Estimated by a model fitted to DFT

| Crystal | Functional | Remark | Work of separation [J/m²] |
|---|---|---|---|
| Mo$_5$Si$_3$ (100) deposited on MnF$_2$ (100) | ML-r2SCAN+rVV10 | this method failed a lab check: work of separation | 1.21 |
| Nb$_3$Sn (110) deposited on Sr$_3$GeO (100) | ML-r2SCAN+rVV10 | this method failed a lab check: work of separation | 1.9 |
| I41/amd BaCu2O2(100) on Pbcn MgNb2O6(100) | ML-r2SCAN+rVV10 | - | 1.66 |